{"compound": "hexagonal WN(0001)/trigonal TiSe2(0001) junction", "method": "ML-r2SCAN+rVV10", "remark": "this method failed a lab check", "work of separation [J/m²]": 2.11}
{"compound": "cubic TaC(100)/hexagonal Tb(10-11) junction", "method": "ML-r2SCAN+rVV10", "remark": "this method failed a lab check", "work of separation [J/m²]": 2.94}